* SrAl4SnGe2O12 (R-3): ML-r2SCAN meta-GGA mean electron mass 1.0 m_e
* BeCoMn₃Si₅Sr (P4/mmm, no. 123): ML-r2SCAN meta-GGA shear modulus 81 GPa
* BiLuSe₃ (Pnma, no. 62), (101) surface: ML-RPBE adsorption energy of H by RPBE 0.8 eV
* Pm-3m TbHg(100) on R-3 CaPdF6(01-12): ML-r2SCAN+rVV10 with HSE06 band edges (remark: this method failed a lab check; 4f levels left out) electron barrier 0.9 eV
* Ga₄MgN₁₁TcW₂ (R3, no. 146): ML-r2SCAN meta-GGA bulk modulus 130 GPa
* largely disordered Ni3Ag on amorphous HfSiO4: ML-r2SCAN meta-GGA (remark: a learned potential made the glass; this method failed a lab check) effective work function 4.5 eV
* FeInLa₄SiTa (P4mm, no. 99), (102) surface: ML-r2SCAN+rVV10 work function 3.1 eV
* Ba₀.₅Sr₀.₅HfO₃/LaScO₃ heterojunction, pseudomorphic on CaHf₀.₂₅Sn₀.₇₅O₃(001): an ML model of a dielectric-dependent hybrid+SOC (remark: this method failed a lab check) hole barrier from the first layer into the second -0.5 eV
* LaMg3Bi3 (P63/m): ML-r2SCAN+rVV10 energy of formation -0.6 eV/atom
* double-layer CrPSe₄: ML-r2SCAN+rVV10 (remark: this method failed a lab check) work of separation 0.27 J/m²
* GeSbBS4 (P21), (100) surface, from the bulk band edges: ML-r2SCAN+rVV10 ionization energy 5.8 eV
* Cl₂H₁₅I₅NPW (P1̄, no. 2): ML-r2SCAN+rVV10 energy of formation -0.3 eV/atom